Estimated by a model fitted to DFT

With ML-HSE06, we obtain for the Y_Hf substitutional defect next to substitutional Re on the Hf site in baddeleyite-type HfO2 a binding energy (attraction positive) for Re_Hf(+2) + Y_Hf(-1) → Re_Hf–Y_Hf(+1) of 0.56 eV.
Calculations on a complex of I replacing a N atom and interstitial Mn in hexagonal GaN with ML-predicted HSE06 yield a binding energy (positive if they attract) (I_N(0) + Mn_i(0) → I_N–Mn_i(0)) of 0.27 eV.
Calculations on oxygen on the nitrogen site beside oxygen on the nitrogen site in wurtzite AlN with ML-predicted HSE06 yield a stabilization energy of the pair in O_N(-1) + O_N(+1) → O_N–O_N(0) of 1.17 eV.
Calculations on the Sr_Ga-Ta_In complex in CuAu-type InGaAs2 (an ordered alloy) with ML-estimated HSE06 yield a reaction energy gain for Sr_Ga(-1) + Ta_In(+2) → Sr_Ga–Ta_In(+1) of 0.61 eV.
Calculations on the 1NN complex of Li on the Mg sublattice with one N atom in place of a host O atom in rock-salt MgO with ML-predicted HSE06 yield a fixed-charge binding energy (q = -1) of 0.19 eV.
With ML-estimated HSE06, we obtain for substitutional Te on the Se site directly beside Cl on the Se sublattice in 2H-WSe2 (space group P63/mmc) a binding energy of the complex formed via Cl_Se(+1) + Te_Se(0) → Cl_Se–Te_Se(+1) of 0.07 eV.
Calculations on an extra, interstitial Co atom beside a N_Ge substitution in germanium with ML-predicted HSE06 yield a binding energy for all-neutral constituents of 1.51 eV.
With ML-HSE06, we obtain for a complex of Fe on the Al site and a vacant O site in alpha-Al2O3 (space group R-3c) a binding energy (positive if they attract) (between neutral defects) of 1.69 eV.